These calculated values have been blurred a little, so none is exact.

What does approximate r2SCAN give for the 3D migration barrier of Ru<sub>i</sub> diffusion in tetragonal SrTiO<sub>3</sub> (4+ charge state, unpaired electrons: 2) (remark: The search reached its limit of time before it had tried every likely hop, so a lower path is likelier than usual; The test that the top is a first-order saddle didn't settle)? about 0.78 eV.
Using approximate r2SCAN, we find that the complex binding energy (Sb<sub>Sn</sub><sup>+</sup> + Zn<sub>Sn</sub><sup>2-</sup> → (Sb<sub>Sn</sub>-Zn<sub>Sn</sub>)<sup>-</sup>, isolated defects minus complex) for Sb on Sn's site next to Zn on Sn's site in rutile SnO2 (P42/mnm) is 1.17 eV.
The metastable (5+/4+) level relative to the valence band maximum for an oxygen monovacancy paired with nitrogen at the oxygen position in m-ZrO<sub>2</sub>, according to approximate HSE06, is about 1.00 eV.
Note that the approximate HSE06 (0/-) level relative to the valence band maximum for La on Zr's site next to Si on Zr's site in monoclinic ZrO2 (P21/c) is 1.0 eV.
As for Cu as an interstitial at the interface of GaAs on Ge(001) (1.55×10¹⁴ per cm²) (remark: another sort of site lies lower), the interstitial energy in the GaAs interior with respect to the main interface site with approximate HSE06 comes out at about 0.3 eV.
